Estimates, from a fitted model

For each compound: ML-estimated formation enthalpy [eV/atom]; ML-estimated average volume per atom [Å³]
As2BaO6 -2.0 13.83
ZrCs2Ge3O9 (P6_3/m, No. 176) -2.4 16.51
VAs2F11 -2.4 14.74
PRh2Br11 -0.49 30.2
RbPd5 -0.02 18.49
RbSrF3 (rubidium strontium fluoride) -3.7 20.1
Mn2.2Co0.8TeO6 -1.7 11.47
K11Ga3Ge2O14 -2.0 17.05
Co4Ga11 -0.30 15.29